Q: What does ML-r²SCAN+rVV10 give for YBe3CuTe5 in P1, no. 1 (temperature: 300)?
A: The isotope-pure κ_ph at T = 300 K, averaged over directions (BTE, r2SCAN) is 4.6 W/m·K.

Q: What does ML-r²SCAN+rVV10 give for Ni(111) deposited on Ru-terminated caesium chloride-type RuSi(111) (remark: this method failed a lab check)?
A: The interface separation energy is 3.85 J/m^2.